a Sr<sub>2</sub>TiO<sub>4</sub>(001)/Ag<sub>2</sub>SiS<sub>3</sub>(001) stack was studied in ML-r2SCAN+rVV10 with HSE06 band edges, where its valence band lineup (Sr<sub>2</sub>TiO<sub>4</sub> measured from Ag<sub>2</sub>SiS<sub>3</sub>) equals -0.22 eV. a SrO(100)/NdPO<sub>4</sub>(011) stack was studied in ML-r2SCAN+rVV10 with HSE06 band edges (remark: 4f levels left out), where its valence band lineup (SrO measured from NdPO<sub>4</sub>) equals 2.07 eV. Within ML-r2SCAN+rVV10 with HSE06 band edges, a CuGaTe<sub>2</sub>(110)/BaZnO<sub>2</sub>(10-10) stack is found to have a valence band lineup (CuGaTe<sub>2</sub> measured from BaZnO<sub>2</sub>) of 2.08 eV. an AlP(110)/CaTa<sub>4</sub>O<sub>11</sub>(11-20) stack was studied in ML-r2SCAN+rVV10 with HSE06 band edges, where its valence band lineup (AlP measured from CaTa<sub>4</sub>O<sub>11</sub>) equals 2.66 eV.